Machine-learning estimates, not calculations

According to ML-HSE06 hybrid DFT, F on O's site next to interstitial Be in HfZrO4 (Pc) (an ordered alloy) has a binding energy (F_O^{•} + Be_i^{×} ⇌ (F_O-Be_i)^{•}, positive means attraction) of 0.12 eV.
At the ML-predicted HSE06 hybrid DFT level, a substitutional Ti impurity at the Zr site paired with a substitutional F impurity at the O site (Ti_Zr–F_O) in zircon (ZrSiO4) (remark: shallow levels aren't counted) shows an ε(-/2-) − Ev of 5.91 eV.
According to estimated HSE06 hybrid DFT, Al on Zn's site next to Y on Zn's site in wurtzite ZnO (P63mc) has a binding energy (Al_Zn^{•} + Y_Zn^{•} ⇌ (Al_Zn-Y_Zn)^{••}, positive means attraction) of -0.42 eV.
At the surrogate HSE06 hybrid DFT level, As on N's site next to interstitial F in wurtzite GaN (P63mc) shows a binding energy (As_N^{•} + F_i^{•} + h⁺ ⇌ (As_N-F_i)^{•••}, positive means attraction) of 1.68 eV.
At the ML-HSE06 hybrid DFT level, Co migration by the interstitial mechanism in CdTe (F-43m) (zinc-blende, charge +1) shows a migration barrier of 0.51 eV.
According to surrogate HSE06 hybrid DFT, Zn on a lattice site paired with In on a lattice site (Zn_Ge–In_Ge) in diamond-cubic germanium (Fd-3m, no. 227) (remark: shallow levels aren't counted) has an ε(2-/3-) − Ev of 0.61 eV.
According to estimated HSE06 hybrid DFT, As on B's site next to Ti on B's site in BN (F-43m) has a binding energy (EF at the CBM, positive means attraction) of 1.25 eV.
At the ML-HSE06 hybrid DFT level, migration of the Fe interstitial in rhombohedral lithium tantalate (R3c, no. 161) (q = +3) shows a migration barrier of 1.79 eV.
At the estimated HSE06 hybrid DFT level, a C interstitial defect paired with a substitutional Nb impurity at the Hf site (C_i–Nb_Hf) in baddeleyite-type hafnium oxide shows a binding energy (EF at the CBM, positive means attraction) of -0.09 eV.
According to surrogate HSE06 hybrid DFT, the O self-interstitial paired with a substitutional Y impurity at the Zr site (O_i–Y_Zr) in baddeleyite (zirconia) (remark: shallow levels aren't counted) has an ε(-/3-) − Ev of 2.65 eV.
At the ML-estimated HSE06 hybrid DFT level, a Cu interstitial defect paired with a substitutional Be impurity at the Mo site (Cu_i–Be_Mo) in molybdenite (molybdenum disulfide) (P63/mmc, no. 194) shows a binding energy (Be_Mo′ + Cu_i^{•} ⇌ (Be_Mo-Cu_i)^{×}, positive means attraction) of 1.13 eV.
According to ML-estimated HSE06 hybrid DFT, a substitutional Nb impurity at the In site paired with a substitutional I impurity at the O site (Nb_In–I_O) in bixbyite indium oxide (Ia-3, no. 206) (remark: shallow levels aren't counted) has an ε(5+/3+) − Ev of 0.23 eV.
According to estimated HSE06 hybrid DFT, a substitutional Sc impurity at the Ga site paired with a substitutional Ag impurity at the Ga site (Sc_Ga–Ag_Ga) in monoclinic IGZO (P2/m, no. 10) (ordered alloy) has a binding energy (Ag_Ga^{•} + Sc_Ga^{×} ⇌ (Ag_Ga-Sc_Ga)^{•}, positive means attraction) of 0.07 eV.
At the surrogate HSE06 hybrid DFT level, migration of the Br interstitial in zinc-blende gallium antimonide (F-43m, no. 216) (q = -1) shows a migration barrier of 0.94 eV.
At the ML-predicted HSE06 hybrid DFT level, Sc on Al's site next to interstitial K in wurtzite AlN (P63mc) (remark: shallow levels aren't counted) shows an ε(+/-) − Ev of 5.24 eV.
According to ML-predicted HSE06 hybrid DFT, Mg on Ga's site next to interstitial Mn in zinc-blende GaAs (F-43m) (remark: shallow levels aren't counted) has an ε(0/-) − Ev of 1.21 eV.
According to ML-estimated HSE06 hybrid DFT, a Be interstitial defect paired with Ag on a lattice site (Be_i–Ag_C) in diamond (carbon) has a binding energy (Ag_C′ + Be_i^{•} ⇌ (Ag_C-Be_i)^{×}, positive means attraction) of 3.47 eV.
According to surrogate HSE06 hybrid DFT, a vanadium interstitial defect paired with a substitutional Mg impurity at the Si site in 4H-silicon carbide (remark: shallow levels aren't counted) has an ε(2+/+) − Ev of 0.15 eV.
At the surrogate r2SCAN meta-GGA level, Mn migration by the vacancy mechanism in NiSi (Pnma) (orthorhombic, on Si's site, paired with a vacancy of Si) shows a migration barrier of 1.74 eV.
At the surrogate HSE06 hybrid DFT level, a missing O atom paired with a substitutional Ge impurity at the Hf site (v_O–Ge_Hf) in hafnon (hafnium silicate) (remark: shallow levels aren't counted) shows an Ec − ε(2+/0) of 4.17 eV.
According to ML-r2SCAN meta-GGA, migration of the As interstitial in orthorhombic yttrium fluoride (Pnma, no. 62) (q = -1) has a migration barrier of 0.6 eV.
According to ML-predicted HSE06 hybrid DFT, a Na interstitial defect paired with a substitutional Na impurity at the Si site (Na_i–Na_Si) in beta-silicon nitride (remark: shallow levels aren't counted) has an ε(+/0) − Ev of 0.41 eV.
At the ML-predicted HSE06 hybrid DFT level, a substitutional Si impurity at the Ti site paired with a substitutional Cl impurity at the O site (Si_Ti–Cl_O) in anatase (titanium dioxide) shows a binding energy (EF at midgap, positive means attraction) of 0.43 eV.
According to ML-estimated HSE06 hybrid DFT, a substitutional Sb impurity at the Ge site paired with a substitutional Lu impurity at the Ge site (Sb_Ge–Lu_Ge) in tetragonal germanium dioxide has a binding energy (Lu_Ge^{×} + Sb_Ge^{•} ⇌ (Lu_Ge-Sb_Ge)^{•}, positive means attraction) of 0.17 eV.
According to ML-HSE06 hybrid DFT, a substitutional Si impurity at the Ca site paired with a substitutional Cl impurity at the F site (Si_Ca–Cl_F) in fluorite calcium fluoride (remark: shallow levels aren't counted) has an ε(2+/0) − Ev of 6.59 eV.
According to surrogate HSE06 hybrid DFT, La on Sn's site next to Si on O's site in α-SnO (P4/nmm) has a binding energy (neutral defects, positive means attraction) of 0.65 eV.
At the estimated HSE06 hybrid DFT level, a substitutional P impurity at the O site paired with a substitutional C impurity at the Si site (P_O–C_Si) in α-quartz silica shows a binding energy (C_Si^{•} + P_O^{•} ⇌ (C_Si-P_O)^{••}, positive means attraction) of 3.55 eV.
According to estimated r2SCAN meta-GGA, diffusion of Si-site Zn via Si vacancies in diamond-cubic silicon (Fd-3m, no. 227) (q = +2) has a migration barrier of 1.34 eV.
At the ML-estimated HSE06 hybrid DFT level, Hf on La's site next to Lu on Al's site in rhombohedral LaAlO3 (R-3c) shows a binding energy (EF at midgap, positive means attraction) of 0.29 eV.
At the surrogate HSE06 hybrid DFT level, the O self-interstitial paired with a substitutional Cl impurity at the O site (O_i–Cl_O) in C-type yttrium oxide shows a binding energy (Cl_O^{•} + O_i^{••} ⇌ (Cl_O-O_i)^{•••}, positive means attraction) of 0.51 eV.
According to ML-HSE06 hybrid DFT, a Li interstitial defect paired with a substitutional Be impurity at the Al site (Li_i–Be_Al) in alpha-alumina (R-3c, no. 167) has a binding energy (EF at the CBM, positive means attraction) of 0.2 eV.
According to estimated HSE06 hybrid DFT, a vacancy of O next to interstitial Cl in MgO (Fm-3m) (remark: shallow levels aren't counted) has an ε(+/0) − Ev of 3.95 eV.